Properties predicted by machine learning for known or invented materials:

Nd2W3O12 (C2/c), Nd migration by the vacancy mechanism, charge: 3, path: the easiest by ML-HSE06 on a learned potential's paths => migration energy barrier 2.07 eV
triclinic La2Gd4Se2S4O3 (No. 2), oxygen vacancy hopping, ion charge: -2, path: the easiest by ML-HSE06 on a learned potential's paths => migration energy barrier 1.16 eV